Approximate values from a learned model for real and hypothetical materials (not calculations):

crystalline ScW–a-ZrO$_{2}$ interface by ML-DFT (r2SCAN) (remark: a learned potential made the glass; this method failed a lab check) => EWF 3.55 eV